Surrogate-model predictions:

Calculations on KGaF4 (potassium tetrafluorogallate) (Pnna, orthorhombic) (at T = 300 K) with ML-r2SCAN+rVV10 yield an upper cut-off frequency enclosing 50% of the integrated spectral thermal conductivity κ(ω) of 57.0 cm⁻¹.
With ML-r2SCAN+U, we obtain for Bi2NiO6Si (R-3, rhombohedral) (at T = 300 K) an upper cut-off frequency enclosing 50% of the integrated spectral thermal conductivity κ(ω) of 53.8 cm⁻¹.
With ML-r2SCAN+U, we obtain for FeLu3O7 (P21, monoclinic) (at T = 300 K) an upper cut-off frequency enclosing 50% of the integrated spectral thermal conductivity κ(ω) of 47.0 cm⁻¹.
With ML-r2SCAN meta-GGA, we obtain for CuO6SnTe (P321, trigonal) (at T = 300 K) an upper cut-off frequency enclosing 50% of the integrated spectral thermal conductivity κ(ω) of 59.9 cm⁻¹.